Estimates from a network trained on simulations for real and hypothetical materials:

amorphous SiO2–HfO2 dielectric stack incorporating a layer of Zr–P–O with cation fractions of 75% Zr and 25% P by ML-DFT-r2SCAN (remark: a learned potential made the glass; this method failed a lab check; the HfO2 is largely crystalline) => threshold voltage shift ΔVth -0.179 V
BeTlBr3 (102) surface [Pnma], from the bulk band edges by ML-r2SCAN+rVV10 => ionization potential 6.77 eV
InGaAs (6.25% In)/ZnSSe (62.5% Se) heterojunction, pseudomorphic on GaAs(001) by ML-HSE06 + spin-orbit coupling (remark: this method failed a lab check) => valence band offset of In0.0625Ga0.9375As with respect to ZnS0.375Se0.625 1.05 eV
amorphous Sb27B7Y66 by ML-r2SCAN+rVV10 (remark: a learned potential made the glass) => E-modulus 57 GPa
YTi/a-SiO2 gate stack by ML-DFT-r2SCAN (remark: a learned potential made the glass; this method failed a lab check) => effective work function 3.15 eV
SnCdLi2S4 [C222_1] by ML-DFT-HSE06 => clamped-ion dielectric permittivity ε(∞) 4.50
PdNi2La4 (101) surface [Cc] by ML-DFT-r2SCAN => surface energy per unit area 0.83 J m⁻²
non-crystalline SiO2–GeO2–SnO2 (64 mol% SiO2, 20 mol% GeO2, 16 mol% SnO2) by ML-r2SCAN with HSE06's shift (remark: a learned potential made the glass; this method failed a lab check) => estimated Tauc band gap 4.79 eV
RhTe on c-BN(110) by ML-DFT-r2SCAN => interfacial energy 3.30 J m⁻²
MoHf15C16 [P6_3/mmc] by ML-DFT-r2SCAN => rigidity modulus 195 GPa
U3MnK2O11 [R-3c] by ML-DFT-HSE06 => estimated electronic band gap 2.96 eV
amorphous Be0.5Ti0.5O1.29N0.14 on monolayer WS2 by ML-r2SCAN with hybrid band edges (remark: a learned potential made the glass; this method failed a lab check) => electron tunneling barrier 0.61 eV
amorphous Nd2Hf2O7 on Ga2AsSb by ML-r2SCAN with hybrid band edges (remark: a learned potential made the glass; this method failed a lab check; 4f levels left out) => electron tunneling barrier 2.51 eV
Cu2Zn18Zr4Ca3 [P6/mmm] by ML-DFT-r2SCAN => intrinsic resistivity at 300 K 52 micro-ohm cm
PdY2Ge (001) surface [P2_1/m] by ML-DFT-r2SCAN => work function φ 2.61 eV
NaGdHgF6 [P3], (10-11) surface by ML-DFT-PBEsol => ionization potential 7.89 eV
Rb3YGe3Sb2Se10 [Pc], temperature: 300 by ML-r2SCAN+rVV10 => isotopically pure average lattice thermal conductivity at 300 K (r2SCAN, BTE) 0.40 W/m·K
monolayer TiS3 on Ru(11-20) by ML-r2SCAN+rVV10 with HSE06 band edges (remark: this method failed a lab check) => Schottky barrier height for electrons 0.07 eV
non-crystalline SnO2–Ga2O3–MgO (71.6 mol% SnO2, 13.6 mol% Ga2O3, 14.8 mol% MgO) by ML-r2SCAN with HSE06's shift (remark: a learned potential made the glass; this method failed a lab check) => estimated Tauc band gap 2.52 eV
Ba4Cd3Ga5 [P63/mmc] by ML-r2SCAN+rVV10 => rigidity modulus 22.8 GPa
C12H9InO6 [Pmc21] by ML-r2SCAN+rVV10, averaged at 300 K => average hole effective mass 5.3 m₀
TaNi3/AlSb (001) interface by ML-r2SCAN with HSE06 band edges (remark: this method failed a lab check) => Schottky barrier height for electrons 1.05 eV
amorphous Ho0.9Ti0.1O1.55 on 4H-SiC by ML-r2SCAN with hybrid band edges (remark: a learned potential made the glass; this method failed a lab check; 4f levels left out) => electron tunneling barrier 0.06 eV
CrGeTe3 (0001) (R-3) with a PrCd (110) (Pm-3m) overlayer by ML-r2SCAN+rVV10 with HSE06 band edges (remark: this method failed a lab check; 4f levels left out) => Schottky barrier height for electrons 0.27 eV
BiSr2I [F222] by ML-DFT-HSE06 => estimated electronic band gap 1.50 eV
Ba(110) on WSi2(001) (molybdenum disilicide structure) by ML-r2SCAN+rVV10 (remark: this method failed a lab check) => work of separation 2.16 J m⁻²
NbGa3 on AlSb(001) by ML-DFT-r2SCAN => interfacial energy 1.15 J m⁻²
Al2Ba3As4 [Pnnm] by ML-DFT-r2SCAN (remark: without LO-TO splitting) => top zone-centre optical mode 352 cm^-1
Zn2TeCl3 [P2_1/c] by ML-HSEsol => formation energy per atom -1.07 eV per atom
WCs2OF5 [I4mm] by ML-GW (G₀W₀@r2SCAN) => estimated electronic band gap 4.75 eV
Ag (100)/Sb2Te3 monolayer junction by ML-r2SCAN+rVV10 => unrelaxed W_sep 0.85 J m⁻²
CoPt (100) (P4/mmm)/ZnO (10-10) (P6_3mc) stack by ML-r2SCAN+rVV10 (remark: this method failed a lab check) => work of separation 2.04 J m⁻²